Surrogate-model predictions

Within surrogate r2SCAN, interstitial N atoms, q = +3 in HfO2 (polar orthorhombic) is found to have a migration enthalpy of 0.93 eV.

Within ML-predicted HSE06, substitutional Zn on the Al site and Li on the Al sublattice side by side in α-Al2O3 (remark: shallow levels aren't counted) is found to have a ε(-1/-2) − E_V of 1.65 eV.

Within ML-r2SCAN, barium migration by the vacancy mechanism in SiC in F-43m (3C, on C's site, paired with a vacancy of C, charge -2) is found to have an activation energy for migration of 4.8 eV.

Within ML-HSE06, a Hf_Ga substitution next to an extra, interstitial lithium atom in wurtzite GaN in P63mc is found to have a binding energy, neutral complex from neutral partners of -0.39 eV.

Within ML-estimated HSE06, the nearest-neighbour pair of the F interstitial and an interstitial Cr atom in silicon (remark: shallow levels aren't counted) is found to have a transition level above valence band (+2/0) of 0.24 eV.

A palladium atom occupying a carbon site beside oxygen on the carbon site in diamond (C) was studied in ML-predicted HSE06 (remark: shallow levels aren't counted), where its energy of the +2/+1 transition above the valence band top equals 0.2 eV.

Within ML-predicted HSE06, the Y_Hf substitutional defect directly beside the Sb_Zr substitutional defect in Hf0.5Zr0.5O2 in hafnia's polar orthorhombic form, with Hf and Zr in alternate (001) planes is found to have an energy released by the reaction Sb_Zr(+1) + Y_Hf(-1) → Sb_Zr–Y_Hf(0) of 0.26 eV.

Mn_Ga with a neighbouring V_Ga [-2] in β-Ga2O3 was studied in surrogate HSE06, where its migration barrier equals 2.35 eV.

Within ML-estimated HSE06, one N atom in place of a host Ge atom and one Fe atom in an interstitial position on neighbouring sites in α-Ge is found to have a binding energy with pair and constituents neutral of 1.5 eV.

C substituting O and migrating via a O vacancy with charge +2 in ZnO (wurtzite) was studied in ML-estimated HSE06, where its hopping barrier for long-range diffusion equals 1.77 eV.

A complex of Na occupying one In site and Ba occupying one In site at nearest-neighbour separation in zinc-blende InP was studied in ML-predicted HSE06 (remark: shallow levels aren't counted), where its ε(-1/-2) above the valence band maximum equals 0.76 eV.

Within ML-estimated r2SCAN, migration of interstitial gold in LaAlO3 in R-3c (rhombohedral, charge +3) is found to have a migration energy of 2.16 eV.

Within ML-estimated HSE06, the Hf_Si-Y_Si pair in β-Si3N4 in P63/m is found to have a complex binding energy with E_F at the valence band's top of 0.39 eV.

Within estimated HSE06, substitutional Na on the In sublattice next to Zn at an In site in bixbyite In2O3 is found to have a binding energy evaluated at the host's own trapped hole's level of 1.05 eV.

Within ML-predicted HSE06, a single Al atom replacing Mg as a nearest neighbour of Fe at a site normally held by Mg in rock-salt MgO (remark: shallow levels aren't counted) is found to have a E(0/-1) − E_VBM of 6.38 eV.

Within ML-predicted HSE06, K substituting for Hf directly beside Sn substituting for Hf in hafnon, HfSiO4 is found to have a binding energy (positive if they attract) (K_Hf(+2) + Sn_Hf(0) → K_Hf–Sn_Hf(+2)) of 0.22 eV.

Within ML-HSE06, a complex of a Ga_Zr substitution and Sb in place of one Si atom in zircon, ZrSiO4 is found to have a binding energy for Ga_Zr(-1) + Sb_Si(-1) → Ga_Zr–Sb_Si(-2) of 0.24 eV.

Carbon migration by the vacancy mechanism in GaP in F-43m (zinc-blende, on Ga's site, paired with a vacancy of Ga, charge -2) was studied in surrogate r2SCAN, where its activation energy for migration equals 2.73 eV.

The Zr_La-Na_i complex in hexagonal La2O3 was studied in ML-predicted HSE06 (remark: shallow levels aren't counted), where its ε(+2/0) referenced to the valence band edge equals 4.68 eV.

Within ML-estimated HSE06, the +3 state of As on interstitial sites in ZrO2 (tetragonal) is found to have a long-range migration barrier of 2.04 eV.

Within ML-predicted r2SCAN, interstitial Ta atoms with charge +3 in rutile TiO2 is found to have a rate-limiting migration barrier of 1.73 eV.

Within ML-predicted HSE06, Sn_i [+4] in Y3Al5O12 (garnet) is found to have a hopping barrier for long-range diffusion of 1.6 eV.

Interstitial Mn and a single B atom replacing Ge on neighbouring sites in zinc-blende SiGe (an ordered alloy) was studied in ML-HSE06, where its reaction energy gain for B_Ge(-1) + Mn_i(+1) → B_Ge–Mn_i(0) equals 0.56 eV.

Within ML-estimated HSE06, the Ca_Y-Cl_O complex in bixbyite Y2O3 (remark: shallow levels aren't counted) is found to have a thermodynamic +3/+2 level above the valence band of 0.17 eV.